Estimates from a network trained on simulations (not simulated directly):

Formula, Space group, System, Theory, Remark, Result
"BaGe0.5Hf0.5O3/Sr0.5Pb0.5Zr0.25Ti0.75O3, strained to BiScO3 (001)", -, -, an ML model of a dielectric-dependent hybrid with spin–orbit coupling, this method failed a lab check, ΔE_v (BaHf0.5Ge0.5O3 relative to Sr0.5Pb0.5Zr0.25Ti0.75O3) -1.15 eV
Cu5Ge2Ir3O14, P-31m, -, ML-r²SCAN, -, shear modulus 53 GPa
Be2Al4Zn4B2O15, I-42d, "v_O migration, ion charge: -2, path: the easiest", ML-r2SCAN on a learned potential's paths, -, migration energy 1.48 eV
Ta28.6Si2.5O53.7N15.2 glass, -, -, ML-r2SCAN with HSE06's shift, a learned potential made the glass; this method failed a lab check, predicted Tauc band gap 3.70 eV